Q: What does ML-r2SCAN+rVV10 give for monoclinic Ba11HgTe8S3 (P2_1) (remark: without LO-TO splitting)?
A: The ω_max(Γ) is 186 cm^-1.

Task: estimate the ML-r2SCAN result for monoclinic BaSrLuLaO6 (Pc) (remark: without LO-TO splitting).
Answer: ω_max(Γ) 703 cm^-1

Q: What does ML-r2SCAN give for triclinic NaGd2H6Ir2Au (P-1) (remark: without LO-TO splitting)?
A: The ω_max(Γ) is 1988 cm^-1.

Task: estimate the ML-r2SCAN+rVV10 result for hexagonal CsSmS2 (P6_3/mmc) (remark: without LO-TO splitting).
Answer: ω_max(Γ) 280 cm^-1

Task: estimate the ML-r2SCAN result for Ba3CdO4 (R-3c) (remark: without LO-TO splitting).
Answer: ω_max(Γ) 471 cm^-1

Q: What does ML-r2SCAN give for triclinic Be7HgTe7S (P-1) (remark: without LO-TO splitting)?
A: The ω_max(Γ) is 580 cm^-1.

Task: estimate the ML-r2SCAN+rVV10 result for monoclinic Li3Te2 (C2/c) (remark: without LO-TO splitting).
Answer: ω_max(Γ) 362 cm^-1

Q: What does ML-r2SCAN+rVV10 give for hexagonal TlVCa2 (P6_3/mmc) (remark: without LO-TO splitting)?
A: The ω_max(Γ) is 247 cm^-1.

Task: estimate the ML-r2SCAN+rVV10 result for hexagonal CsCeSe2 (P6_3/mmc) (remark: without LO-TO splitting).
Answer: ω_max(Γ) 172 cm^-1

Q: What does ML-r2SCAN give for NZP-type SrZr4(PO4)6 (remark: without LO-TO splitting)?
A: The ω_max(Γ) is 1222 cm^-1.

Task: estimate the ML-r2SCAN+U+rVV10 result for hexagonal Ca2HfWO6 (P-6) (remark: without LO-TO splitting).
Answer: ω_max(Γ) 787 cm^-1

Task: estimate the ML-r2SCAN result for monoclinic Mg3In2Ni3Bi2O12 (C2/m) (remark: without LO-TO splitting).
Answer: ω_max(Γ) 627 cm^-1

Task: estimate the ML-r2SCAN result for Ca2InOsO6 (P21/c) (remark: without LO-TO splitting).
Answer: ω_max(Γ) 754 cm^-1

Task: estimate the ML-PBE0 result for trigonal BaHgO2 (P3_121) (remark: without LO-TO splitting).
Answer: ω_max(Γ) 644 cm^-1

Q: What does ML-r2SCAN give for tetragonal CrFe2Pt (P4/mmm) (remark: without LO-TO splitting)?
A: The ω_max(Γ) is 269 cm^-1.

Task: estimate the ML-r2SCAN+rVV10 result for monoclinic AgC5O3FH4Se (C2) (remark: without LO-TO splitting).
Answer: ω_max(Γ) 3222 cm^-1

Task: estimate the ML-HSE06 result for monoclinic Tb2GaInO6 (P2_1/c) (remark: without LO-TO splitting).
Answer: ω_max(Γ) 658 cm^-1

Task: estimate the ML-r2SCAN result for Rb5ZnGeBr3 (C2/c) (remark: without LO-TO splitting).
Answer: ω_max(Γ) 218 cm^-1

Task: estimate the ML-r2SCAN+U result for orthorhombic LiZr15Nb4O15 (Amm2) (remark: without LO-TO splitting).
Answer: ω_max(Γ) 602 cm^-1

Q: What does ML-PBEsol+U give for orthorhombic ZnBeP2ON4 (Cmc2_1) (remark: without LO-TO splitting)?
A: The ω_max(Γ) is 1131 cm^-1.

Q: What does ML-r2SCAN give for triclinic Tm5Al2O2 (P-1) (remark: without LO-TO splitting)?
A: The ω_max(Γ) is 466 cm^-1.

Task: estimate the ML-r2SCAN result for K12Na4Te3WO20 (I4) (remark: without LO-TO splitting).
Answer: ω_max(Γ) 733 cm^-1

Task: estimate the ML-r2SCAN+rVV10 result for monoclinic LiB2N2H11 (P2_1/c) (remark: without LO-TO splitting).
Answer: ω_max(Γ) 3479 cm^-1

Q: What does ML-r2SCAN give for CsCaH3 (R-3m) (remark: without LO-TO splitting)?
A: The ω_max(Γ) is 1134 cm^-1.